Machine-learning estimates, not calculations

With ML-estimated r²SCAN+rVV10, we obtain for tetragonal Co$_{2}$B(110) on a cubic ZrRh$_{3}$(110) substrate an ideal work of separation (W$_{sep}$) of 4.05 J/m2.
With ML-estimated r²SCAN+rVV10, we obtain for monoclinic NbAs$_{2}$(001) on a hexagonal Sc$_{5}$Ge$_{3}$(10$\bar{1}$0) substrate an ideal work of separation (W$_{sep}$) of 3.11 J/m2.
Calculations on Pm-3m TiRe(110) on F-43m ThNiSn(110) with ML-estimated r²SCAN+rVV10 (remark: this method failed a lab check: work of separation) yield an ideal work of separation (W$_{sep}$) of 3.37 J/m2.
With ML-estimated r²SCAN+rVV10, we obtain for Ni(111) on C(001) (diamond structure) (remark: this method failed its lab check) a separation work of 3.57 J/m2.
With ML-estimated r²SCAN+rVV10, we obtain for Fm-3m HfC(100) on Pm-3m ZrRu(111) an ideal work of separation (W$_{sep}$) of 3.2 J/m2.
Calculations on Cmce Ga(111) on I-42d AgGaTe2(110) with ML-estimated r²SCAN+rVV10 (remark: this method failed a lab check: work of separation) yield an ideal work of separation (W$_{sep}$) of 0.84 J/m2.
Calculations on orthorhombic YGe$_{3}$(001) on a cubic NdMg$_{2}$(111) substrate with ML-estimated r²SCAN+rVV10 yield an ideal work of separation (W$_{sep}$) of 2.12 J/m2.
Calculations on cubic TmNiSb(100) on a TiO$_{2}$(100) [P4$_{2}$/mnm] substrate with ML-estimated r²SCAN+rVV10 yield an ideal work of separation (W$_{sep}$) of 1.48 J/m2.